These calculated values have been blurred a little, so none is exact

monoclinic HfO2 (P21/c), single Nb atom replacing Hf and interstitial H side by side | approximate HSE06 | Fermi-level-dependent binding energy at the conduction band's bottom -0.54 eV
monoclinic ZrO2, Ca_Zr substitution next to Ti on the Zr site | approximate HSE06 (remark: the host may rearrange around Ca_Zr–Ti_Zr(0); the host may rearrange around Ca_Zr(0)) | defect-pair binding energy for Ca_Zr(0) + Ti_Zr(0) → Ca_Zr–Ti_Zr(0) 0.55 eV